Machine-learning estimates for real and hypothetical materials:

We ran ML-r2SCAN+rVV10 on Fm-3m NbN(100) on Cc Cu2SiS3(010) (remark: this method failed a lab check) and found that its ideal work of separation (W_sep) is 1.25 J m-2.
When iron-nickel-phosphorus glass (49 at.% Fe, 31 at.% Ni and 20 at.% P) is calculated with ML-r2SCAN (remark: a learned potential made the glass), the ρ is 7.50 g/cc.